Provenance: each value below was estimated by a machine-learned model emulating the named method, and none was calculated or measured. Some random noise has been added.

Checked the surrogate hybrid DFT (HSE06) interstitial binding energy (relative to the existing neutral cluster and a distant neutral interstitial, positive if bound) for the SbV complex in diamond-cubic Ge (Fd-3m) after capturing the Zr interstitial and got about 2.7 eV.
In this work, the relaxed work of separation (impurity left on the energetically preferred surface) for Sn (100) on Ta2O5 (100) (B-type pentoxide type) with F at a coverage of 1/2 ML where the two meet (remark: not checked against measurements) at the surrogate DFT (r2SCAN) level is about 0.6 J/m2.
Using surrogate DFT (r2SCAN), we find that the segregation energy (best interface site versus semiconductor bulk, negative values favour pile-up) for the F_i defect at the boundary between SiGe (001) and a film of LaSi2 (remark: an idealized interface) is -1.8 eV.
The surrogate hybrid DFT (HSE06) data give the pair binding energy for neutral defects (positive if bound) for Ba on Si's site next to interstitial Na in zinc-blende SiGe (F-43m, an ordered alloy) as about 2.2 eV.
The surrogate r2SCAN+rVV10 impurity-modified work of separation for Ru (0001) deposited over Ti at 1/4 monolayer coverage on PbO (001) (litharge type) (remark: this method failed a lab check: a work of adhesion's change between two substrates) is 1.71 J/m2.
Surrogate hybrid DFT (HSE06) binding energy (positive if they attract) (between neutral defects) for the (Naᵢ–Alᵢ) defect complex in diamond cubic elemental silicon (Fd3̄m): 0.6 eV.
Result for a Sb substitutional on O neighboring an As substitutional on O in cubic In₂O₃, surrogate hybrid DFT (HSE06) level, binding energy (positive if bound) for neutral pair from neutral constituents: 0.1 eV.
The entry for GaN (10-10) (wurtzite type) covered first with a sheet density of 9.6e14 F atoms per cm² and then with Sn (100) (remark: this method failed its lab check) records the surrogate r2SCAN+rVV10 relaxed work of separation as 1.7 J/m2.
Note on B on Ge's site next to Pt on Ge's site in diamond-cubic Ge (Fd-3m): pairing energy (neutral defects, > 0 is attractive) with surrogate hybrid DFT (HSE06) is about -0.14 eV.
